At the ML-r²SCAN with HSE06 band edges level, ZrVSi on ZnS(001) (remark: this method failed a lab check) shows a Schottky barrier height for electrons of 1.04 eV.
According to ML-r²SCAN with HSE06 band edges, the ScPt3/Si(001) contact, with B segregated at the interface (remark: this method failed a lab check) has a Schottky barrier height for electrons of 0.57 eV.
At the ML-r²SCAN with HSE06 band edges level, the Y2C/GaN(000-1) contact (remark: this method failed a lab check) shows a Schottky barrier height for electrons of 0.37 eV.
At the ML-r²SCAN with HSE06 band edges level, TaNi3 on O-terminated diamond(111) (remark: this method failed a lab check) shows a Schottky barrier height for electrons of 3.47 eV.
At the ML-r²SCAN with HSE06 band edges level, the TaMoN/3C-SiC(001) contact (remark: this method failed a lab check) shows a Schottky barrier height for electrons of 0.46 eV.
At the ML-r²SCAN with HSE06 band edges level, the LuSi/diamond(111) contact (remark: this method failed a lab check) shows a Schottky barrier height for electrons of 4.19 eV.
According to ML-r²SCAN with HSE06 band edges, the NbGe2/N-terminated diamond(001) contact (remark: this method failed a lab check) has a Schottky barrier height for electrons of 3.25 eV.
According to ML-r²SCAN with HSE06 band edges, the Ti3SiC2/Ge(110) contact (remark: this method failed a lab check) has a Schottky barrier height for electrons of 0.49 eV.
According to ML-r²SCAN with HSE06 band edges, the Er5Si3/Si(110) contact, with In segregated at the interface (remark: this method failed a lab check; 4f levels left out) has a Schottky barrier height for electrons of 0.38 eV.
According to ML-r²SCAN with HSE06 band edges, the Pt5Ga3/Si(111) contact (remark: this method failed a lab check) has a Schottky barrier height for electrons of 0.74 eV.
According to ML-r²SCAN with HSE06 band edges, the ScRu/4H-SiC(000-1) contact (remark: this method failed a lab check) has a Schottky barrier height for electrons of 1.89 eV.
According to ML-r²SCAN with HSE06 band edges, the K/AlGaN2(10-10) contact (remark: this method failed a lab check) has a Schottky barrier height for electrons of 1.63 eV.
According to ML-r²SCAN with HSE06 band edges, the HfB2/H-terminated diamond(111) contact (remark: this method failed a lab check) has a Schottky barrier height for electrons of 4.72 eV.
According to ML-r²SCAN with HSE06 band edges, the HfB2/F-terminated diamond(001) contact (remark: this method failed a lab check) has a Schottky barrier height for electrons of 1.02 eV.
According to ML-r²SCAN with HSE06 band edges, the NbN/Si(111) contact (remark: this method failed a lab check) has a Schottky barrier height for electrons of 0.52 eV.
According to ML-r²SCAN with HSE06 band edges, the CrCo2Ga/GaP(001) contact (remark: this method failed a lab check) has a Schottky barrier height for electrons of 1.15 eV.